Estimated by a model fitted to DFT

PdSi(111) (MnP type)/Pb(001) interface | ML-predicted r²SCAN+rVV10 (remark: this method has passed no lab check, and failed one on pairs that react) | work of separation (WoS) 1.4 J/m²
HfO2(−111) (baddeleyite structure)/Sc(0001) interface | ML-predicted r²SCAN+rVV10 (remark: this method failed a lab check: a work of adhesion's change between two substrates) | work of separation (WoS) 2.24 J/m²
film of Cu3Al(100) on HfSe2(0001) | ML-predicted r²SCAN+rVV10 (remark: this method failed a lab check: work of separation) | work of interfacial separation 0.48 J/m²
film of ZnTe(110) on Gd3NbO7(100) | ML-predicted r²SCAN+rVV10 | work of interfacial separation 0.94 J/m²
MoB2(10−14) (rhombohedral MoB2 type)/Ag(111) interface | ML-predicted r²SCAN+rVV10 (remark: this method has passed no lab check, and failed one on pairs that react) | work of separation (WoS) 2.29 J/m²
film of VIr3(111) on B6As(0001) | ML-predicted r²SCAN+rVV10 (remark: this method failed a lab check: work of separation) | work of interfacial separation 4.3 J/m²
film of YMg(100) on CaTiO3(010) | ML-predicted r²SCAN+rVV10 (remark: this method failed a lab check: work of separation) | work of interfacial separation 3.61 J/m²
Fd-3m Pd13Te3(100) on P4/nmm PbClF(001) | ML-predicted r²SCAN+rVV10 (remark: this method failed a lab check: work of separation) | work of interfacial separation 0.8 J/m²
film of HfSi(110) on Ti9Se2(010) | ML-predicted r²SCAN+rVV10 | work of interfacial separation 2.29 J/m²
film of Ti2AlC(0001) on ZnV2O6(10-1) | ML-predicted r²SCAN+rVV10 (remark: this method failed a lab check: work of separation) | work of interfacial separation 4.41 J/m²
film of Ag3Sn(001) on AlN(10-10) | ML-predicted r²SCAN+rVV10 (remark: this method failed a lab check: work of separation) | work of interfacial separation 1.7 J/m²
Hf(0001) on MoSi2(110) (molybdenum disilicide structure) | ML-predicted r²SCAN+rVV10 (remark: this method has passed no lab check, and failed one on pairs that react) | work of separation (WoS) 4.34 J/m²
film of Nb5N6(10-10) on Nb3Se4(10-10) | ML-predicted r²SCAN+rVV10 | work of interfacial separation 2 J/m²
P63/mmc V2GaC(0001) on P-3m1 BaMg2P2(10-11) | ML-predicted r²SCAN+rVV10 (remark: this method failed a lab check: work of separation) | work of interfacial separation 1.87 J/m²
film of PdGa(110) on As2S3(010) | ML-predicted r²SCAN+rVV10 (remark: this method failed a lab check: work of separation) | work of interfacial separation 0.77 J/m²
film of Ta2Ni(110) on YMg(110) | ML-predicted r²SCAN+rVV10 | work of interfacial separation 3.21 J/m²
film of Pd4S(100) on Ni3Si(110) | ML-predicted r²SCAN+rVV10 | work of interfacial separation 4.11 J/m²
film of CuAu3(100) on TiC(100) | ML-predicted r²SCAN+rVV10 | work of interfacial separation 2.54 J/m²
film of SiO2(101) [P41212] on Si2N2O(010) | ML-predicted r²SCAN+rVV10 | work of interfacial separation 2.44 J/m²
film of GaAs(100) on Ba2ZnO3(001) | ML-predicted r²SCAN+rVV10 | work of interfacial separation 1.1 J/m²
film of NiAl(111) on ZrSi(001) | ML-predicted r²SCAN+rVV10 | work of interfacial separation 3.67 J/m²
film of BaCu2S2(101) on Nd2O3(0001) | ML-predicted r²SCAN+rVV10 | work of interfacial separation 0.98 J/m²
film of CoAl(110) on Ag2BaSnS4(001) | ML-predicted r²SCAN+rVV10 (remark: this method failed a lab check: work of separation) | work of interfacial separation 1.51 J/m²
BeAl2O4(100) (olivine type)/Ag(111) interface | ML-predicted r²SCAN+rVV10 (remark: this method failed a lab check: a work of adhesion's change between two substrates) | work of separation (WoS) 1.14 J/m²